Estimates for ideal, clean interfaces

compound & method & remark & W$_{sep}$ [J/m^2] \\
\hline
Ir$_4$Si$_5$(001)/PdTe(10$\bar{1}$0) stack & estimated r²SCAN+rVV10 & - & 2.03 \\
NiAl(110)/V(110) stack & estimated r²SCAN+rVV10 & - & 4.14 \\
Mo(111)/hexagonal Co(0001) stack & estimated r²SCAN+rVV10 & - & 4.14 \\
Sn(100)/AlInAs$_2$(100) [zincblende (110)] stack & estimated r²SCAN+rVV10 & this method failed a lab check: work of separation & 0.83 \\
Cr(110)/Cu$_2$HgSiTe$_4$(110) stack & estimated r²SCAN+rVV10 & this method failed a lab check: work of separation & 2.13 \\
TmIn$_3$(110)/PrScO$_3$(100) stack & estimated r²SCAN+rVV10 & this method failed a lab check: work of separation & 1.37 \\
Sn(100)/Co$_2$Si(101) stack & estimated r²SCAN+rVV10 & - & 2.86 \\
C2/m Ni3Sn4(20-1) on P4/mmm CoPt(101) & estimated r²SCAN+rVV10 & - & 2.88 \\
TeO$_3$(11$\bar{2}$0)/AgAlTe$_2$(110) stack & estimated r²SCAN+rVV10 & - & 2.37 \\
TaSi$_2$(0001)/PbF$_2$(111) stack & estimated r²SCAN+rVV10 & this method failed a lab check: work of separation & 1.24 \\
TiO(001)/FeNi$_3$(100) stack & estimated r²SCAN+rVV10 & - & 3.54 \\
Pd$_3$S(001)/ZrGe$_2$(021) stack & estimated r²SCAN+rVV10 & - & 2.53 \\
NbRh$_3$(100)/cubic LaAlO$_3$(100) stack & estimated r²SCAN+rVV10 & this method failed a lab check: work of separation & 2.75 \\
YB$_6$(110)/Ba$_2$CaWO$_6$(112) stack & estimated r²SCAN+rVV10 & this method failed a lab check: work of separation & 2.07 \\
CuGaS$_2$(110)/Bi$_2$Sn$_2$O$_7$(110) stack & estimated r²SCAN+rVV10 & - & 0.73 \\
Ru$_2$Si(001)/Sr$_2$TiO$_4$(001) stack & estimated r²SCAN+rVV10 & this method failed a lab check: work of separation & 1.61 \\
NiS(11$\bar{2}$0)/NbC(100) stack & estimated r²SCAN+rVV10 & - & 1.99 \\
PrCd(111)/Pd$_3$Sn(100) stack & estimated r²SCAN+rVV10 & - & 3.32 \\
DyH$_2$(110)/Mo$_3$Te$_4$(01$\bar{1}$2) stack & estimated r²SCAN+rVV10 & - & 1.29 \\
P-6m2 ZrTe(10-11) on Fm-3m PrH2(111) & estimated r²SCAN+rVV10 & - & 1.59 \\
CoGa$_3$(100)/tetragonal BaTiO$_3$(100) stack & estimated r²SCAN+rVV10 & this method failed a lab check: work of separation & 1.65 \\
Pm-3n Nb3Au(110) on P-62m TaN(10-10) & estimated r²SCAN+rVV10 & - & 4.58 \\
W$_5$Si$_3$(101)/LiPb(01$\bar{1}$2) stack & estimated r²SCAN+rVV10 & - & 1.8 \\
Ca$_3$Ti$_2$O$_7$(110)/Si$_2$N$_2$O(100) stack & estimated r²SCAN+rVV10 & - & 2.8 \\
Pt(111)/RhF$_3$(0001) stack & estimated r²SCAN+rVV10 & this method failed a lab check: work of separation & 1.9 \\
TiGa$_3$(001)/Na(100) stack & estimated r²SCAN+rVV10 & - & 0.99 \\
ZnSe(110)/KI(110) stack & estimated r²SCAN+rVV10 & - & 0.28 \\
Pm-3n Nb3Pt(100) on Fm-3m Ca(110) & estimated r²SCAN+rVV10 & - & 2.33 \\
LiZn(100)/Mo$_3$Ge(100) stack & estimated r²SCAN+rVV10 & - & 2.82 \\
Er(0001)/Sr$_2$Si(010) stack & estimated r²SCAN+rVV10 & this method failed a lab check: work of separation & 1.65 \\
Fddd TiSi2(001) on Pm-3m LuPd(110) & estimated r²SCAN+rVV10 & - & 2.7 \\
YNi$_2$(100)/HfRu(100) stack & estimated r²SCAN+rVV10 & - & 3.84 \\